# Neural-network predictions (not first-principles results)

[ML-r2SCAN+rVV10] hexagonal Zr(10-11) deposited on orthorhombic V3B4(110) (remark: this method failed a lab check): ideal work of separation = 4.5 J/m²
[ML-r²SCAN] Hf1 Mo1 Ti1 (P4/nmm): formation enthalpy = 0.0 eV atom⁻¹